Rough figures, taken from calculations and perturbed at random

monoclinic HfO2, O_i defect and one Si atom in place of a host Hf atom on neighbouring sites; approximate HSE06; energy of the +2/+1 transition above the valence band top: 0.12 eV